Values estimated by a neural network for possibly hypothetical materials

When a (1 0 2)-oriented HfTa2Ga surface (space group P4/mmm) is calculated with ML-PBEsol, the vacuum work function is 4.46 eV.

When AlAs1−xSbx (x = 0.3125)/InxAl1−xSb (x = 0.4375), coherently strained to (001)-oriented InP is calculated with ML-HSE06 + spin-orbit coupling (remark: this method failed a lab check), the valence-band edge of the first layer above that of the second layer is -0.88 eV.

When ordered Ba1.5Ca0.5Fe2AgAu3 (space group C2) is calculated with ML-r²SCAN, the predicted band gap is 0.00 eV.

We ran ML-r²SCAN on the (110) surface of BaBeH4 (space group P213) and found that its E_surf is 0.38 J/m2.

We ran ML-r2SCAN+U on Sr2CoSbO6 (space group C2/m) and found that its modulus of rigidity is 65 GPa.

We ran ML-r²SCAN on Ti3Mn3AlBi (space group I-4m2) and found that its predicted band gap is 0.00 eV.

We ran ML-r2SCAN+rVV10 with HSE06 band edges on a substitutional Y impurity at the Mg site in Sr2MgBiSb (space group Cmc21) (in the growth regime where the defect forms most readily) (remark: further charges may be stable) and found that its formation energy ΔEf with the Fermi level at the center of the bandgap is 0.72 eV.

We ran ML-PBEsol on CaRh2Al4 (space group P4/ncc) and found that its bulk modulus B is 108 GPa.

We ran ML-r2SCAN with HSE06 band edges on a substitutional F impurity at the O site in ZnO (zinc monoxide) (space group P63mc) (in the growth regime where the defect forms most readily) (remark: further charges may be stable) and found that its formation energy ΔEf with the Fermi level at the center of the bandgap is -0.73 eV.

When CeZr2N4 (space group Pbam) is calculated with ML-r²SCAN, the hole mass is 1.17 m_0.

When a substitutional H impurity at the S site in PtS (platinous sulfide) (space group P42/m) is calculated with ML-r2SCAN with HSE06 band edges (remark: further charges may be stable), the ε(+/0) − Ev is 1.06 eV.

We ran ML-r2SCAN+rVV10 on double-layer TaSiNb3 (remark: this method failed a lab check) and found that its work of separation W_sep is 0.407 J/m2.

We ran ML-HSE06 + spin-orbit coupling on In0.25Ga0.75As/In0.875Ga0.125P on InP(001) (remark: this method failed a lab check) and found that its conduction-band edge of the second layer above that of the first layer is 0.27 eV.

When MgSc2Fe6Ge3 (space group P63/mmc) is calculated with ML-r²SCAN, the predicted band gap is 0.00 eV.

We ran ML-HSE06+D3 on ordered LiIn0.5Al0.5Te2 (space group I-4) and found that its predicted band gap is 2.58 eV.

We ran ML-r2SCAN+rVV10 with HSE06 band edges on the P4/nmm ThOS(001)/P63mc InN(11-20) heterojunction, fit 2 and found that its valence-band edge of the film above that of the substrate is -0.03 eV.

We ran ML-r²SCAN on Rb2CuVO4 (space group P1) and found that its conduction-band effective mass is 6.6 m_0.

We ran ML-r2SCAN+rVV10 on AgAu2PS4 (space group I222) and found that its hole mass is 0.74 m_0.

We ran ML-HSE06 on a substitutional B impurity at the Si site in SrSi7N10 (space group Pc) (remark: further charges may be stable) and found that its ε(0/-) − Ev is 1.08 eV.

We ran ML-r2SCAN with HSE06 band edges on Co2Si on CdS(000-1) (remark: this method failed a lab check) and found that its barrier height ΦBn is 0.46 eV.

We ran ML-r2SCAN+rVV10 on a (0 1 0)-oriented AgCdBeInS4 surface (space group Pc) and found that its E_surf is 0.56 J/m2.

We ran ML-r²SCAN on Ca11Mn3BeO15 (space group Cc) and found that its bulk modulus B is 121 GPa.

We ran ML-r²SCAN on ScCu5Al2 (space group P4/mmm) and found that its modulus of rigidity is 48.6 GPa.

When Eu2AuPb (space group P4/mmm) is calculated with ML-r²SCAN, the predicted band gap is 0.00 eV.